| Crystal | Space group | Method | Predicted band gap Eg [eV] |
|---|---|---|---|
| Ba4GaAs4 | P42/nmc | ML-HSE06 | 0.00 |